| Formula | Functional | Remark | φ<sub>Bn</sub> [eV] |
|---|---|---|---|
| OsB<sub>2</sub> on top of Si(111) | ML-r²SCAN with HSE06 band edges | this method failed a lab check | 0.6 |
| ErAu<sub>2</sub> on top of Ge(110) | ML-r²SCAN with HSE06 band edges | this method failed a lab check; 4f levels left out | 0.5 |
| Mg on top of β-Ga<sub>2</sub>O<sub>3</sub>(-201) | ML-r²SCAN with HSE06 band edges | this method failed a lab check | -0.4 |
| RuB<sub>2</sub> on top of Cd<sub>2</sub>SeTe(001) | ML-r²SCAN with HSE06 band edges | this method failed a lab check | 0.0 |
| Ba on top of GaAs(001) | ML-r²SCAN with HSE06 band edges | this method failed a lab check | 0.5 |
| Ti<sub>2</sub>N on top of GaN(10-10) | ML-r²SCAN with HSE06 band edges | this method failed a lab check | 0.8 |
| Y<sub>5</sub>Si<sub>3</sub> on top of CdSe(000-1) | ML-r²SCAN with HSE06 band edges | this method failed a lab check | -0.2 |
| Mo<sub>2</sub>B on top of diamond(111) | ML-r²SCAN with HSE06 band edges | this method failed a lab check | 4.2 |
| Ti<sub>3</sub>AlC<sub>2</sub> on top of 6H-SiC(0001) | ML-r²SCAN with HSE06 band edges | this method failed a lab check | 0.8 |
| Ta5As4 on Si(111) | ML-r²SCAN with HSE06 band edges | this method failed a lab check | 0.5 |
| Fe<sub>3</sub>Pt on top of diamond(110) | ML-r²SCAN with HSE06 band edges | this method failed a lab check | 4.2 |
| NiSi<sub>2</sub> on top of H-terminated diamond(111) | ML-r²SCAN with HSE06 band edges | this method failed a lab check | 4.9 |
| EuSi<sub>2</sub> on top of Ge(111) | ML-r²SCAN with HSE06 band edges | this method failed a lab check | 0.5 |
| TiNi<sub>2</sub>Ga on top of Ge(001) | ML-r²SCAN with HSE06 band edges | this method failed a lab check | 0.4 |
| Mo<sub>3</sub>Ge on top of AlGaN<sub>2</sub>(000-1) | ML-r²SCAN with HSE06 band edges | this method failed a lab check | 1.9 |
| Mo2C on Si(001) | ML-r²SCAN with HSE06 band edges | this method failed a lab check | 0.5 |